Estimates for ideal, clean interfaces

Calculations on Pb2OClF(010) on tin(IV) fluoride (001) with surrogate r2SCAN+rVV10 yield an ideal work of separation (W_sep) of 0.2 J/m^2.
With surrogate r2SCAN+rVV10, we obtain for bcc tungsten(110) on indium phosphide (100) (remark: this method failed a lab check: work of separation) an ideal work of separation (W_sep) of 3.4 J/m^2.
With surrogate r2SCAN+rVV10, we obtain for cobalt monoboride (210) on V6Si5(011) an ideal work of separation (W_sep) of 4 J/m^2.
With surrogate r2SCAN+rVV10, we obtain for PtGeSe(010) on potassium fluoride (100) an ideal work of separation (W_sep) of 0.3 J/m^2.
Calculations on platinum(111) on Ga3PO7(11-20) with surrogate r2SCAN+rVV10 (remark: this method failed a lab check: work of separation) yield an ideal work of separation (W_sep) of 1.9 J/m^2.
Calculations on PdCoO2(0001) on niobium-tin(111) with surrogate r2SCAN+rVV10 yield an ideal work of separation (W_sep) of 4.8 J/m^2.
Calculations on chrome carbide (100) on erbium arsenide (100) with surrogate r2SCAN+rVV10 yield an ideal work of separation (W_sep) of 2.6 J/m^2.
With surrogate r2SCAN+rVV10, we obtain for Pm-3m RuAl(100) on Fm-3m Pd(100) an ideal work of separation (W_sep) of 4.5 J/m^2.
Calculations on thallium bismuth telluride (01-12) on iron borate (0001) with surrogate r2SCAN+rVV10 yield an ideal work of separation (W_sep) of 1.2 J/m^2.
Calculations on hexagonal carbon(0001) on nickel antimonide (10-10) with surrogate r2SCAN+rVV10 yield an ideal work of separation (W_sep) of 0.3 J/m^2.
Calculations on Pt2Ge(11-21) on potassium telluride (111) with surrogate r2SCAN+rVV10 (remark: this method failed a lab check: work of separation) yield an ideal work of separation (W_sep) of 0.6 J/m^2.
With surrogate r2SCAN+rVV10, we obtain for lanthanum(111) on top of rutile-structured germanium dioxide (110) (remark: this method failed a lab check: a work of adhesion's change between two substrates) a separation work of 2.8 J/m^2.
With surrogate r2SCAN+rVV10, we obtain for cobalt aluminide (110) on top of hafnium carbide (110) (remark: this method has passed no lab check, and failed one on pairs that react) a separation work of 4 J/m^2.
With surrogate r2SCAN+rVV10, we obtain for Sr(111) on HfGeO4(112) (scheelite structure) (remark: this method failed a lab check: a work of adhesion's change between two substrates) a separation work of 2.5 J/m^2.
Calculations on Nb3Pt(100) on Cr3C(011) with surrogate r2SCAN+rVV10 yield an ideal work of separation (W_sep) of 5.2 J/m^2.
Calculations on pentaniobium trisilicide (110) on fcc cobalt(110) with surrogate r2SCAN+rVV10 yield an ideal work of separation (W_sep) of 4.3 J/m^2.
Calculations on tungsten disilicide (001) on hexagonal niobium nitride (10-12) with surrogate r2SCAN+rVV10 yield an ideal work of separation (W_sep) of 4 J/m^2.
Calculations on nickel antimonide (0001) on zinc(0001) with surrogate r2SCAN+rVV10 yield an ideal work of separation (W_sep) of 2.6 J/m^2.
With surrogate r2SCAN+rVV10, we obtain for pentatungsten trisilicide (100) on tantalum arsenide (103) an ideal work of separation (W_sep) of 2.3 J/m^2.
With surrogate r2SCAN+rVV10, we obtain for P63/mmc Re(10-10) on Fm-3m AgBr(100) (remark: this method failed a lab check: work of separation) an ideal work of separation (W_sep) of 1.6 J/m^2.
Calculations on zinc aluminum telluride (100) on copper(I) chloride (100) with surrogate r2SCAN+rVV10 yield an ideal work of separation (W_sep) of 1 J/m^2.
Calculations on Im-3m Nb(110) on P-3m1 MgBr2(0001) with surrogate r2SCAN+rVV10 (remark: this method failed a lab check: work of separation) yield an ideal work of separation (W_sep) of 0.3 J/m^2.
Calculations on SrGa4(101) on bcc tungsten(100) with surrogate r2SCAN+rVV10 yield an ideal work of separation (W_sep) of 3.8 J/m^2.
With surrogate r2SCAN+rVV10, we obtain for Ag3Sn(001) on hafnium digermanide (001) an ideal work of separation (W_sep) of 1.5 J/m^2.